Rough figures, taken from calculations and perturbed at random.

The segregation energy from bulk Si obtained with approximate r2SCAN meta-GGA for Ga replacing Ge or Si at the interface between Ge and the Si(110) substrate (at a coverage of 1.59 × 10¹⁴ atoms cm⁻²) is about -0.43 eV.
As for substitutional O on the As site at the Al0.5Ga0.5As/GaAs(001) interface (at a coverage of 0.78 × 10¹⁴ atoms cm⁻²), the ΔE_seg (Al0.5Ga0.5As bulk → interface) with approximate r2SCAN meta-GGA comes out at 0.0 eV.
Q: What is the approximate r2SCAN meta-GGA ΔE_seg (AlN bulk → interface) for substitutional O on the N site at the AlN/GaN(0001) interface (at a coverage of 2.85 × 10¹⁴ atoms cm⁻²)? A: -0.46 eV.
Method: approximate HSE06 hybrid DFT; property: segregation energy from bulk Ge; structure: interstitial copper at the interface of germanium grown on (110)-oriented silicon (at a coverage of 1.59 × 10¹⁴ atoms cm⁻²) (remark: another sort of site lies lower); value: about -0.27 eV.
